La2Sc2GaCuRh2 (P-6m2), (10-10) surface by ML-RPBE -> *CO adsorption energy ΔE from RPBE -1.70 eV
Al3As6O24Ta (P1) by ML-r2SCAN+U -> effective mass of a hole (m*h) 17.6 m0